Predictions of a model fitted to DFT for materials that may not exist (not calculations).

Within ML-r²SCAN, Na2CePaN4 (space group P2/m) is found to have a hole mass of 1.58 m_e.

Within ML-r²SCAN, the monoclinic BiMnO5P(10-1) surface (space group #14) is found to have an ionization energy of 4.92 eV.

Within ML-r²SCAN, the fcc In(211) surface is found to have an adsorption energy of H by r2SCAN of 0.46 eV.

Within ML-r²SCAN, monoclinic Mg2CaO6 (space group #15) is found to have a shear modulus of 50 GPa.

amorphous La40Si39Y21 oxynitride with 6% N was studied in ML-r²SCAN (remark: a learned potential made the glass), where its formation energy equals -3.35 eV/atom.

Within ML-r2SCAN+rVV10 with HSE06 band edges, Al on Ge's site in GeS2 (space group P21/c) (remark: further charges may be stable) is found to have a transition level above valence band (0/-1) of 0.95 eV.

Al0.5625Ga0.4375As/In0.3125Ga0.6875P on GaP(001) was studied in ML-HSE06 with spin–orbit coupling (remark: this method failed a lab check), where its hole barrier from the first layer into the second equals 0.24 eV.

Within ML-r2SCAN+rVV10, aluminum-germanium glass (85 at.% Al and 15 at.% Ge) (remark: a learned potential made the glass) is found to have a density of 3.77 g/cm³.

Within an ML model of the study of a defect (r2SCAN, against HSE06's band edges), hydrogen at an interstitial site (H(i)) in tetragonal InCuSi2P4 (space group #121) (remark: further charges may be stable) is found to have a defect's formation energy in mid-gap, under the growth that favours it of 1.63 eV.

Within ML-r²SCAN, tetragonal YRh4Cu3 (space group #139) is found to have a bulk modulus of 176 GPa.

Within ML-r2SCAN+rVV10, the rhombohedral GdRbSe2(01-18) surface (space group #166) is found to have a surface energy of 0.49 J/m2.

orthorhombic GaNiIn14 (space group #38) was studied in ML-r²SCAN, where its predicted band gap equals 0.00 eV.